Output of a DFT surrogate for real and hypothetical materials (not simulated directly).

a-(SnO2)0.96(ZrO2)0.04 was studied in ML-r2SCAN+rVV10 (remark: a learned potential made the glass), where its Young's modulus equals 128 GPa.